Predictions of a model fitted to DFT

[ML-r2SCAN with HSE06 band edges] NiSb/InAlAs2(001) metal-semiconductor junction (remark: this method failed a lab check): electron barrier = 0.6 eV